A fitted model's guesses for materials that may not exist (not simulated directly).

| crystal | space group | case | theory | remark | transition level above valence band (+1/0) [eV] |
|---|---|---|---|---|---|
| monoclinic SrNb2O6 | - | tantalum substituting for niobium | ML-DD-RSH-CAM | further charges may be stable | 1.79 |
| K3Zr3C3N25 | P4/mbm | N vacancy | ML-r²SCAN with HSE06 band edges | further charges may be stable | 2.79 |